{"formula": "SrHfO3/La0.5Bi0.5GaO3, pseudomorphic on YLuO3(001)", "xc": "an ML model of a dielectric-dependent hybrid + SOC", "remark": "this method failed a lab check", "electron barrier from the first layer into the second [eV]": -1.4}
{"formula": "TiV2GaBr2(20-21)", "sg": "P6_3/mmc", "xc": "ML-DFT-r2SCAN", "surface energy [J/m²]": 0.3}
{"formula": "Ba2Sc2Te5(20-1)", "sg": "C2/m", "xc": "an ML model of the study of adsorption in HSE06+D4 (starting from r2SCAN's structures)", "adsorption energy of CO by HSE06+D4 [eV]": -0.6}
{"formula": "amorphous Y45As36Al13Sc6 oxide", "xc": "ML-DFT-r2SCAN", "remark": "a learned potential made the glass", "formation energy [eV/atom]": -3.0}
{"formula": "Ni2Sn3O8", "sg": "C2/m", "xc": "ML-DFT-HSE06", "electronic permittivity": 3.8}
{"formula": "Sc7Al7B2O24", "sg": "P2_1/c", "xc": "ML-DFT-r2SCAN", "mean electron effective mass [electron masses]": 8}
{"formula": "Zn2GeO4", "sg": "P4_322", "case": "H_i defect", "xc": "ML-DD-RSH-CAM", "remark": "further charges may be stable", "transition level above valence band (+1/0) [eV]": 5.3}
{"formula": "NbP2IBr", "sg": "P3m1", "xc": "ML-r2SCAN+rVV10", "hole mass [m_e]": 2.5}
{"formula": "CsK2PtO2", "sg": "Pnma", "xc": "ML-DFT-r2SCAN", "mean electron effective mass [electron masses]": 17}
{"formula": "Sc4Ba3Sn", "sg": "P-4m2", "xc": "ML-DFT-r2SCAN", "plasma frequency [eV]": 1.5}
{"formula": "Na4PbSi2Te6", "sg": "C2", "xc": "ML-r2SCAN+rVV10", "estimated band gap [eV]": 1.9}
{"formula": "ScAl3 on a Ga2AsSb(110) substrate", "xc": "ML-r2SCAN with HSE06 band edges", "remark": "this method failed a lab check", "electron barrier [eV]": 0.0}
{"formula": "Cs2K3Na4OsN4O18(100)", "sg": "P1", "case": "from the bulk band edges", "xc": "ML-DFT-r2SCAN", "ionization potential [eV]": 4.4}
{"formula": "DyHF2(001)", "sg": "P2_1/m", "xc": "ML-r2SCAN+rVV10", "remark": "4f levels left out", "ionization potential [eV]": 6.6}
{"formula": "K2Pu2Sc6Se11", "sg": "Amm2", "xc": "ML-DFT-HSE06", "estimated band gap [eV]": 0.0}
{"formula": "TaRuAs", "sg": "F-43m", "case": "Se_As defect, in the growth limit that most favours this defect", "xc": "ML-r2SCAN with HSE06 band edges", "remark": "further charges may be stable", "formation energy with Fermi level in mid gap [eV]": 1.2}
{"formula": "a-SiO2/a-HfO2 interface with Ta–Mo oxide interlayer (cation ratio 50:50)", "xc": "ML-DFT-r2SCAN", "remark": "a learned potential made the glass; this method failed a lab check; the HfO2 is largely crystalline", "threshold shift [V]": -0.29}
{"formula": "NbWCo(100)", "sg": "Fddd", "xc": "ML-DFT-r2SCAN", "surface energy [J/m²]": 3.0}
{"formula": "Y3Au2 on a GaN(000-1) substrate", "xc": "ML-r2SCAN with HSE06 band edges", "remark": "this method failed a lab check", "electron barrier [eV]": 0.6}
{"formula": "BaSnO3", "sg": "R3c", "case": "Ba_i defect", "xc": "ML-DFT-HSE06", "remark": "further charges may be stable", "transition level above valence band (+1/0) [eV]": 2.9}
{"formula": "BaSnAs2", "sg": "I-42d", "case": "Ba_i defect", "xc": "ML-DFT-HSE06", "remark": "further charges may be stable", "transition level above valence band (+1/0) [eV]": 0.8}
{"formula": "PbCrScO6", "sg": "P-31c", "xc": "ML-r2SCAN+U", "estimated band gap [eV]": 0.2}
{"formula": "C15H16AgB3Au3S", "sg": "P-1", "xc": "ML-r2SCAN+rVV10", "bulk modulus [GPa]": 19}
{"formula": "Hf21.9Ta9.8O68.3 glass", "xc": "ML-r2SCAN+rVV10", "remark": "a learned potential made the glass", "Young's modulus [GPa]": 134}
{"formula": "SrMg2Bi2(0001) [P-3m1] on Cr5B3(101) [I4/mcm], lattice match 3", "xc": "ML-r2SCAN+rVV10", "remark": "this method failed a lab check", "work of separation [J/m²]": 2.2}
{"formula": "In0.6875Al0.3125As0.25P0.75/In0.25Al0.75As0.1875Sb0.8125, pseudomorphic on In0.4375Al0.5625As(001)", "xc": "ML-HSE06 + SOC", "remark": "this method failed a lab check", "electron barrier from the first layer into the second [eV]": 0.3}
{"formula": "IrGe4(10-10) [P3_121] on BaAgP(10-12) [P6_3/mmc]", "xc": "ML-r2SCAN+rVV10", "remark": "this method failed a lab check", "work of separation [J/m²]": 1.6}
{"formula": "PbSnO3/PbZrO3, pseudomorphic on KTaO3(001)", "xc": "an ML model of a dielectric-dependent hybrid + SOC", "remark": "this method failed a lab check", "hole barrier from the first layer into the second [eV]": -0.3}
{"formula": "germanium-antimony-tellurium glass (27 at.% Ge, 31 at.% Sb and 42 at.% Te)", "xc": "ML-r2SCAN+rVV10", "remark": "a learned potential made the glass", "Young's modulus [GPa]": 27}
{"formula": "Ba6Sc2Al4O15", "sg": "Cc", "xc": "ML-DFT-r2SCAN", "electronic permittivity by r2SCAN": 3.7}
{"formula": "Si/SiGe (40.625% Ge), pseudomorphic on Si0.6875Ge0.3125(001)", "xc": "ML-HSE06 + SOC", "remark": "this method failed a lab check", "hole barrier from the first layer into the second [eV]": -0.3}
{"formula": "Sr2Ru2Ge2O", "sg": "C2/m", "case": "(31-1) surface", "xc": "ML-DFT-r2SCAN", "surface energy [J/m²]": 1.0}